Machine-learning estimates, not calculations

Q: What does ML-r2SCAN+rVV10 give for SnF3 (111) on a B6P (01-12) substrate?
A: The interfacial work of separation is 2.2 J/m^2.

Task: estimate the ML-r2SCAN+rVV10 result for NiMnSb (100) on a SiC2N4 (100) substrate (remark: this method failed a lab check: work of separation).
Answer: interfacial work of separation 1.2 J/m^2

Task: estimate the ML-r2SCAN+rVV10 result for Ga (111) on an AuSn (0001) substrate.
Answer: interfacial work of separation 2 J/m^2

Task: estimate the ML-r2SCAN+rVV10 result for Mg2Si (110) on a Cu2SiSe3 (010) substrate.
Answer: interfacial work of separation 1.1 J/m^2

Q: What does ML-r2SCAN+rVV10 give for Ru2Si (010) on a PdS (110) substrate (remark: this method failed a lab check: work of separation)?
A: The interfacial work of separation is 2.2 J/m^2.

Q: What does ML-r2SCAN+rVV10 give for Ni2Ge (100) on a ZrN (100) substrate?
A: The interfacial work of separation is 2.6 J/m^2.

Q: What does ML-r2SCAN+rVV10 give for RuAl (110) on a Mo2N (001) substrate?
A: The interfacial work of separation is 3.9 J/m^2.

Task: estimate the ML-r2SCAN+rVV10 result for Au (100) on a Ba5Ta4O15 (0001) substrate (remark: this method failed a lab check: work of separation).
Answer: interfacial work of separation 0.6 J/m^2

Q: What does ML-r2SCAN+rVV10 give for HfGe2 (010) on an α-W (100) substrate?
A: The interfacial work of separation is 4.3 J/m^2.

Q: What does ML-r2SCAN+rVV10 give for Si3Ge (112) [diamond structure (110)] on a TlBr (110) substrate?
A: The interfacial work of separation is 0.8 J/m^2.

Task: estimate the ML-r2SCAN+rVV10 result for the Sc (0001)/CaCO3 (10−14) (calcite type) interface (remark: this method failed a lab check: a work of adhesion's change between two substrates).
Answer: interfacial work of separation 1.1 J/m^2

Task: estimate the ML-r2SCAN+rVV10 result for LaS (100) on a Cu3Ge (001) substrate.
Answer: interfacial work of separation 1.7 J/m^2

Task: estimate the ML-r2SCAN+rVV10 result for Ti5Si4 (001) on a Ca (111) substrate.
Answer: interfacial work of separation 2 J/m^2

Task: estimate the ML-r2SCAN+rVV10 result for Co2AlSi2 (01-11) on a Cs (110) substrate.
Answer: interfacial work of separation 0.9 J/m^2

Task: estimate the ML-r2SCAN+rVV10 result for the Ir (001)/LiYF4 (101) (scheelite type) interface (remark: this method failed a lab check: a work of adhesion's change between two substrates).
Answer: interfacial work of separation 0.6 J/m^2

Q: What does ML-r2SCAN+rVV10 give for the Mg (0001)/Ta2O5 (100) (B-type pentoxide type) interface (remark: this method failed a lab check: a work of adhesion's change between two substrates)?
A: The interfacial work of separation is 0.9 J/m^2.

Q: What does ML-r2SCAN+rVV10 give for the CoAl (110)/RuO2 (101) (rutile type) interface (remark: this method has passed no lab check, and failed one on pairs that react)?
A: The interfacial work of separation is 3.2 J/m^2.

Q: What does ML-r2SCAN+rVV10 give for HfGe2 (010) on a tetragonal YSi2 (103) substrate?
A: The interfacial work of separation is 2.3 J/m^2.

Task: estimate the ML-r2SCAN+rVV10 result for P6/mmm SrPd5(10-10) on R-3m B6O(10-11) (remark: this method failed a lab check: work of separation).
Answer: interfacial work of separation 3 J/m^2

Task: estimate the ML-r2SCAN+rVV10 result for FeCo (110) on a Si2CN4 (100) substrate (remark: this method failed a lab check: work of separation).
Answer: interfacial work of separation 2 J/m^2

Task: estimate the ML-r2SCAN+rVV10 result for RbCaF3 (110) on an InSb (110) substrate.
Answer: interfacial work of separation 0.7 J/m^2

Task: estimate the ML-r2SCAN+rVV10 result for the CuAu (101)/AlN (10−10) (wurtzite type) interface (remark: this method failed its lab check).
Answer: interfacial work of separation 1.9 J/m^2

Q: What does ML-r2SCAN+rVV10 give for ZnSe (110) on a Rb2PbCl6 (110) substrate?
A: The interfacial work of separation is 0.2 J/m^2.

Q: What does ML-r2SCAN+rVV10 give for MnO2 (100) on a ScTaO4 (110) substrate?
A: The interfacial work of separation is 1.5 J/m^2.

Task: estimate the ML-r2SCAN+rVV10 result for BaF2 (111) on an OsAl2 (001) substrate.
Answer: interfacial work of separation 0.8 J/m^2

Q: What does ML-r2SCAN+rVV10 give for ZrTe5 (010) on a LiF (100) substrate (remark: this method failed a lab check: work of separation)?
A: The interfacial work of separation is 0.2 J/m^2.

Task: estimate the ML-r2SCAN+rVV10 result for Ti (10-10) on a Cr (100) substrate.
Answer: interfacial work of separation 3.6 J/m^2

Task: estimate the ML-r2SCAN+rVV10 result for CoGe (001) on a NdB3O6 (10-1) substrate (remark: this method failed a lab check: work of separation).
Answer: interfacial work of separation 1 J/m^2

Task: estimate the ML-r2SCAN+rVV10 result for AgAlTe2 (110) on a CsBr (110) substrate.
Answer: interfacial work of separation 0.2 J/m^2

Q: What does ML-r2SCAN+rVV10 give for Ba2Nb5O9 (001) on a CuGaO2 (01-12) substrate (remark: this method failed a lab check: work of separation)?
A: The interfacial work of separation is 1.3 J/m^2.

Q: What does ML-r2SCAN+rVV10 give for TiH2 (101) on a Hf2Si (101) substrate?
A: The interfacial work of separation is 2.4 J/m^2.

Task: estimate the ML-r2SCAN+rVV10 result for Pm-3m LaPd3(100) on Pmmn Cu3Al(001).
Answer: interfacial work of separation 3.3 J/m^2